crystal, symmetry, theory, Pugh ratio (K/G)
Na2La2B2TeO10, P2_1/c, ML-r²SCAN, 2.41
NaNi9H13, Pmmm, ML-r²SCAN, 2.30
C8H20AlClO, P-1, ML-r²SCAN+rVV10, 1.94
NaLi3GeO4, I4/m, ML-r²SCAN, 1.93
Sc6Ti9In4As6O5, P-1, ML-r²SCAN, 1.83
Ca3GeAl, Fmmm, ML-r²SCAN, 1.58
SrZn2F6, C2/m, ML-r²SCAN, 2.78
Ca2SnGe6, C2/m, ML-r²SCAN+rVV10, 1.59
Sc2HfIr3Ge3, Amm2, ML-r²SCAN, 1.99
Cu2GaTe3, Cc, ML-r²SCAN+rVV10, 2.92
Ba3ScNb3N8, R-3m, ML-r²SCAN, 1.90
HfPdZn2, P6_3cm, ML-r²SCAN, 3.16
Ra2Ca2BiSbO, I4mm, ML-r²SCAN+rVV10, 1.52
AuBi2Te, R-3m, ML-r²SCAN+rVV10, 4.31
RuSn2Bi, R3m, ML-r²SCAN+rVV10, 3.31
SrYMn2O5, P4/mmm, ML-r²SCAN+U, 1.97